Estimates, from a fitted model

For each compound: ML-estimated bandgap [eV]; ML-estimated Debye temperature θ_D [K]; ML-estimated atomic volume [Å^3]
AgAl0.25Bi4.75Te8 (P-42m): 0.15, 139, 33.0
Tl2Ag2Se4I (C2/m): 1.45, 131, 28.2
ZnHgGeTe4: 0.88, 174, 30.4
Na0.96K0.04F: 10.85, 477, 12.79
LiSn0.95Ge0.05I2Br: 2.03, 134, 32.9
Zn0.93Ni0.07Ga2Te4: 1.36, 211, 29.7
Sn0.44Ge0.56Te: 0.44, 173, 29.5
RbSi3BiO8: 4.38, 357, 15.35
Cd0.47Zn0.53O (Fm-3m): 2.91, 399, 11.43
Sb0.16P1.84Ir: 0.96, 483, 15.61
SbSeCl: 1.96, 165, 26.8
LaAgO2 (R-3m): 3.62, 250, 19.29
SrV6Pb4O24: 2.27, 303, 14.82
MoS1.52Se0.48: 1.82, 300, 18.19
CuCdGeSe4: 1.42, 214, 24.2
MoS0.3Se1.7: 1.61, 260, 19.81
MnZrN2 (Pna21): 1.55, 534, 11.63
K6PO5Br: 4.67, 272, 20.9
SrCs2SnS4: 3.26, 166, 32.5
Ta0.8Nb0.2S0.89N: 1.20, 333, 15.53
Cu0.9Sn0.1SiO3: 3.34, 478, 11.82
Cs2Ag2PdF8: 2.14, 176, 18.18
BaFe2S0.2Se2.8: 0.24, 200, 24.7
Cd2Be2ZnTe5: 2.43, 214, 27.3
AgSbCoO3: 2.27, 248, 14.14
LiCaAsS4 (I-4): 2.70, 283, 22.3
Ge0.971In0.029S: 1.56, 265, 21.2
AgInOS: 1.80, 225, 17.27
Cs2VLiTe4: 1.08, 112, 39.4
RbAlTe2: 2.61, 144, 36.0
SnBrCl (Pnma): 3.52, 150, 28.6
TmTlS2: 1.99, 210, 25.2